Surrogate-model predictions

ZrTe2(0001) [P-3m1] with a Cu6Sn5(100) [C2/c] overlayer; ML-predicted r2SCAN+rVV10; work of separation: 0.54 J/m²
TaSb2(20-1) [C2/m] with a DyH2(111) [Fm-3m] overlayer; ML-predicted r2SCAN+rVV10; work of separation: 1.64 J/m²